The ML-estimated band gap of Ba0.5Ca1.5Ge (room temperature) is 0.06 eV.

The ML-estimated ionization energy of Sm5Si3O12F (room temperature) is 7.55 eV.

The ML-estimated electronic permittivity of Mg9BiSbAs6 (room temperature) is 10.0.

The ML-estimated highest zone-center phonon frequency of AlC9N4 (room temperature) is 80.8 THz.

The ML-estimated band gap of CsYb0.19Tb0.81S2 (room temperature) is 2.6 eV.

The ML-estimated band gap of PbSe0.02S0.98 (room temperature) is 0.49 eV.

The ML-estimated low-frequency dielectric constant of Nb9AsO25 (room temperature) is 43.3.

The ML-estimated formation enthalpy per atom of CaCu2ZnSe4 (I-42m) (room temperature) is -0.79 eV/atom.